Machine-learning estimates, not calculations

compound  method  work of separation [J m⁻²]
ErMg(111)/Ti(10-11)  ML-predicted r2SCAN+rVV10  2.84